Estimates, from a fitted model

For each compound: ML-estimated volume per atom [Å³]; ML-estimated Debye temperature [kelvins]; ML-estimated thermal conductivity [W/(cm K)]; ML-estimated bulk modulus B [GPa]
HYbNCl3O3: 17.25 200 0.016 20.6
MnC12OF10: 12.72 246 0.024 14.5
KCdPS4: 25.4 218 0.011 21.9
Gd2CaSe2Br12: 33.0 135 0.0067 16.1
Ga3AgAs2O2: 17.24 274 0.023 77
KLu(SO4)2: 13.49 332 0.024 44.2
Cu3NdO12Ti4: 10.30 599 0.029 205
NdCrSSe2: 21.0 288 0.017 83
CsIn3Te3 (P63/m): 37.5 136 0.0048 17.8
Ba2Si2PbMoO10: 15.48 322 0.014 63
Rb4Sn9: 38.2 149 0.010 18.1
LaSbO4: 14.29 384 0.038 111
Os0.92Ru0.08O2: 10.71 460 0.33 292
Ni3O: 10.09 385 0.24 184
Sr2YTe5In: 33.6 181 0.0072 33.0
Mg3GaAl: 20.3 349 0.32 51
TlCoTe2: 25.5 160 0.020 37.8
Hf0.95Ti0.05MoGe: 17.00 360 0.12 174
Ce2Ga5: 21.9 281 0.09 77
AgScCl4: 24.5 182 0.0076 25.6
La0.25Nd0.75B3O6: 10.45 560 0.035 131
NaTl4BO8: 13.32 264 0.020 114
BaCe0.7La0.02Nd0.18In0.1O2.85: 17.06 352 0.019 100
EuMg2Pd: 23.7 215 0.24 43.6
Li2CdSiSe4: 23.6 235 0.017 42.8
Rb2RuP2O8: 15.67 298 0.021 34.6
La2Al5Rh3: 18.62 320 0.16 107
Rb2CaH4Se2O10: 14.34 270 0.010 26.8
Na4HN: 17.91 372 0.027 25.6
RbHo3O5: 15.48 359 0.022 110
Br2Pt: 27.1 123 0.038 18.6
NdFeGe3: 18.32 303 0.11 95